Machine-learning estimates, not calculations

Within surrogate HSE06, Sn at the Si position complexed with an interstitial H atom in 4H-carborundum is found to have a binding energy (positive if bound) for E_F at the VBM of 0.21 eV.
Within ML-estimated HSE06, Si on Ti's site next to interstitial Mn in anatase TiO2 (space group I41/amd) is found to have a binding energy (positive if bound) for Si(Ti)× + Mnᵢ•••• ⇌ (Si(Ti)-Mnᵢ)•••• of 0.76 eV.
Mn at the Al position complexed with Zr at the Al position in aluminium nitride (AlN) was studied in estimated HSE06, where its binding energy (positive if bound) for Mn(Al)′ + Zr(Al)• ⇌ (Mn(Al)-Zr(Al))× equals 0.76 eV.
Within surrogate HSE06, Mo at the Hf position complexed with Sn at the Hf position in m-hafnium(IV) oxide is found to have a binding energy (positive if bound) for Mo(Hf)′ + Sn(Hf)′′ ⇌ (Mo(Hf)-Sn(Hf))′′′ of -0.33 eV.
I at the O position complexed with an interstitial Li atom in α-quartz silicon(IV) oxide was studied in estimated HSE06, where its binding energy (positive if bound) for neutral pair from neutral constituents equals 2.63 eV.
Within ML-predicted HSE06, C on P's site next to K on In's site in zinc-blende InP (space group F-43m) is found to have a binding energy (positive if bound) for C(P)′ + K(In)′′ ⇌ (C(P)-K(In))′′′ of -0.53 eV.
Si at the Zn position complexed with an interstitial Li atom in zinc monoxide (ZnO) was studied in surrogate HSE06, where its binding energy (positive if bound) for E_F at the CBM equals -1.03 eV.
Within ML-HSE06, Hf on Ga's site next to a vacancy of N in wurtzite GaN (space group P63mc) is found to have a binding energy (positive if bound) for Hf(Ga)• + Vac(N)• ⇌ (Hf(Ga)-Vac(N))•• of -0.57 eV.